Values estimated by a neural network for possibly hypothetical materials (not first-principles results):

Within ML-HSE06 with spin–orbit coupling, the junction between In₀.₃₇₅Ga₀.₆₂₅As₀.₇₅P₀.₂₅ and InAlAs (In fraction 0.1875) (substrate: GaAs(110)) (remark: this method failed a lab check) is found to have a conduction-band offset (second layer minus the first layer) of 0.23 eV. Sc₈Cu₃NiO₂₀ (space group C2/c) was studied in ML-r2SCAN+U, where its static k value equals 23.2. Within an ML model of the study of a defect (r2SCAN, against HSE06's band edges), H in an interstitial position in Ca₂GeO₄ (space group I4/mmm) (remark: further charges may be stable) is found to have a defect formation enthalpy at mid-gap EF under the growth conditions most favourable to the defect of 1.19 eV. Within ML-r2SCAN+rVV10, B14H14ClN (space group P-1) is found to have a CBM effective mass of 5.3 mₑ. Within ML-r²SCAN, Ag3SbSe3 (space group R3c) is found to have a bulk modulus B0 of 28.8 GPa. Within ML-r2SCAN with HSE06 band edges, N replacing O in Ca₃WO₆ (space group R-3) (remark: further charges may be stable) is found to have a (0/1+) defect level above the top of the valence band of 1.68 eV. Mn₅FeBi₃Sb₃ (space group R3) was studied in ML-r²SCAN, where its elastic shear modulus equals 27.8 GPa. RaMgSiO₄ (space group Cm) was studied in ML-r²SCAN, where its CBM effective mass equals 0.42 mₑ. Within an ML model of an optimally tuned hybrid with spin-orbit coupling, SrLaThB₃N₆ (space group P-1) is found to have an estimated band gap Eg of 3.72 eV. Within ML-r2SCAN+rVV10 with HSE06 band edges, AlB2-type ThNi₂(10-11) on an orthorhombic CdP₂(100) substrate (remark: this method failed a lab check) is found to have a φBn of 0.86 eV. the Ti₃C₂Cl₂/1L MoSi₂N₄ contact was studied in ML-r2SCAN+rVV10, where its unrelaxed work of adhesion equals 0.29 J/m². GeSeSO₆ (space group C222) was studied in ML-r²SCAN, where its high-frequency dielectric constant ε∞ (r2SCAN) equals 2.97. the (103) CaMg₈Zn₄ surface (space group I4/mmm) was studied in ML-RPBE, where its RPBE-calculated nitrogen adsorption energy ΔE_N* equals -0.62 eV. MgMn2Pd3 (space group C2/m) was studied in ML-r²SCAN, where its elastic shear modulus equals 55 GPa. MgSrH₂Cl₂ (space group Imm2) was studied in ML-r²SCAN, where its hole mass equals 1.54 mₑ. the orthorhombic GdAlO₃(001)/cubic pyrochlore Ca₂Ta₂O₇(110) interface was studied in ML-r2SCAN+rVV10 with HSE06 band edges (remark: 4f levels left out), where its valence-band offset (film minus the substrate) equals -1.39 eV. BaLiMnTlSn₂O₈ (space group P2) (at 300 K) was studied in ML-r2SCAN+U, where its lattice contribution to thermal conductivity in the isotopically pure limit equals 2.92 W/m-K. the (001) CaFe2O4-type BaGd₂O₄ surface was studied in ML-r²SCAN, where its ionization energy equals 4.65 eV. TmAu₂Cu₂ (space group P4/nmm) was studied in ML-r²SCAN, where its ħω_p equals 5.17 eV. amorphous Sb₁₈Se₆₀S₂₂ (at.%) was studied in ML-r2SCAN with HSE06's shift (remark: a learned potential made the glass; this method failed a lab check), where its estimated Tauc bandgap Eg equals 1.40 eV. a-SiO₂/(Po,Ag)Ox/a-HfO₂ (Po:Ag = 75:25 in the interlayer) was studied in ML-r²SCAN (remark: a learned potential made the glass; this method failed a lab check; the HfO2 is largely crystalline), where its threshold voltage shift equals -0.879 V. Within ML-r2SCAN+rVV10, C₈H₂₆Br₆O₄S₄Te (space group P-1) is found to have a hole mass of 7.7 mₑ. amorphous Ge₁₇Te₆Se₃S₇₄ (at.%) was studied in ML-r2SCAN+rVV10 (remark: a learned potential made the glass), where its material density equals 2.70 g cm⁻³. Within ML-r2SCAN+rVV10, amorphous Si₀.₈B₀.₁₇La₀.₀₃O₁.₃₈₂N₀.₃₄₅ (remark: a learned potential made the glass) is found to have a material density of 2.46 g cm⁻³.